Rough figures, taken from calculations and perturbed at random.

Approximate DFT-r2SCAN segregation energy (from the interior of Ge) for Cl_i at the Ge/Si(110) heterointerface (0.8×10¹⁴ per cm²) (remark: another sort of site lies lower): -0.03 eV.
The segregation energy (from the interior of Si0.75Ge0.25) that approximate DFT-HSE06 assigns to Zn substituting for Ge or Si at the Si0.75Ge0.25/Si(110) heterointerface (1.19×10¹⁴ per cm²) (remark: the alloy is an ordered stand-in) is 0.0 eV.
The conduction offset (film less substrate) that approximate r2SCAN+rVV10 with HSE06 band edges assigns to the rhombohedral Al2O3(0001)/SiC2N4(111) heterojunction is about 2.2 eV.
Approximate r2SCAN (Ansatz, on a learned potential's structure, mesh ang: 32) predicts the segregation energy per defect for a Σ5(310) grain boundary in Ir with S in hole 1 to be about -2.2 eV.
If approximate DFT-r2SCAN is used for Mn migration by the vacancy mechanism in Ni (Fm-3m, fcc, on Ni's site, paired with a vacancy of Ni), the resulting top of the highest hop in which the guest moves is 1.10 eV.
For In2Se3-oct on PtO2 (remark: this method failed a lab check: barrier for holes), the hole barrier from the lower sheet into the upper expected from approximate r2SCAN+rVV10 with HSE06 band edges is -1.01 eV.
For B-doped a-Ti0.50Si0.50/Si contact sample 7 (dopant on Si site 3, layer 1, coordination: 4 Ti + 2 Si), approximate HSE06 + spin-orbit coupling gives the segregation energy from the bulk as -0.33 eV.
Within the approximate DFT-HSE06 approximation, the binding energy (positive if they attract) (between neutral defects) for the Zn_Ga-Fe_Ga complex in beta-Ga2O3 takes the value about 0.62 eV.
What does approximate r2SCAN+rVV10 with HSE06 band edges give for the valence offset (film less substrate) of the NaErS2(10-14)/HgCdTe2(100) [zincblende (110)] heterojunction (remark: 4f levels left out)? about -1.13 eV.
Checked the approximate DFT-HSE06 migration barrier (in all three dimensions) for migration of the Br interstitial in bixbyite Sc2O3 (q=-1) (remark: In r2SCAN a form with the displaced host atom further from the guest, or the host further rearranged, lies up to 1.2 eV below the lowest compact form) and got 1.44 eV.
